| crystal | space group | method | result |
|---|---|---|---|
| rhombohedral CaSb8Sr3 | R3m | ML-r²SCAN | predicted band gap Eg 0.00 eV |
| triclinic K3La3Pt2S4Se3Te3 | P1 | ML-r2SCAN and r2SCAN+rVV10 | ε_inf 7.93 |